# Estimates from a network trained on simulations

ML-DFT (r2SCAN) run on (201) tetragonal NbPt3Si surface [No. 127] finished: work function = 4.91 eV
ML-DFT (r2SCAN) run on trigonal Cr2Fe6CuSb9 [No. 164] (remark: without LO-TO splitting) finished: highest zone-center phonon frequency = 259 cm-1
ML-DFT (r2SCAN) run on Ta8P3AsSe4 [R-3m] finished: plasma frequency = 3.31 eV
ML-DFT (r2SCAN) run on amorphous (TiO2)0.726(Bi2O3)0.274 (remark: a learned potential made the glass) finished: static dielectric constant = 31.2
ML-hybrid DFT (HSE06) run on amorphous Sc0.6Si0.4O0.978N0.482 (remark: a learned potential made the glass) finished: predicted gap with tail states = 4.08 eV
ML-DFT (r2SCAN) run on (201) tetragonal Pm3Sm2InGa2Au5 surface [No. 127] finished: surface energy = 1.09 J/m2
ML-DFT (r2SCAN) run on a-TaTiSiOx (Ta:Ti:Si = 38:34:28) (remark: a learned potential made the glass) finished: predicted gap with tail states = 3.26 eV
ML-hybrid DFT (HSE06) run on BiNbO4 [R3] (remark: without LO-TO splitting) finished: highest zone-center phonon frequency = 868 cm-1
ML-r2SCAN+rVV10 with HSE06 band edges run on orthorhombic Ba2TiS4 [No. 62], F substituting for S (F_{S}) (remark: further charges may be stable) finished: transition level above valence band (+1/0) = 2.38 eV
ML-DFT (r2SCAN) run on (110) tetragonal Sr3W2O3N4 surface [No. 112] finished: surface energy = 1.18 J/m2
ML-DFT (r2SCAN) run on amorphous P33Se67 (remark: a learned potential made the glass) finished: static dielectric constant = 10.0
ML-r2SCAN+rVV10 with HSE06 band edges run on fcc silver (111) contact to monoclinic AlGa3N4 (010) [wurtzite (11-20)] (remark: this method failed a lab check) finished: electron barrier = 1.55 eV
ML-r2SCAN with HSE06 band edges run on orthorhombic SrCuSmSe2S [No. 63], I substituting for Se (I_{Se}), under the most favorable growth conditions for the defect (remark: further charges may be stable) finished: formation energy with Fermi level in mid gap = 1.00 eV
ML-DFT (r2SCAN) run on monoclinic TlZn(SeO4)Cl [No. 14] finished: formation energy = -1.13 eV/atom
ML-hybrid DFT (HSE06) run on hexagonal CuInO2 [No. 194], F substituting for O (F_{O}) (remark: further charges may be stable) finished: transition level above valence band (+1/0) = 1.58 eV
ML-r2SCAN+rVV10 run on amorphous Nb53La20Ti16Si11 oxide (remark: a learned potential made the glass) finished: density = 4.64 g/cm³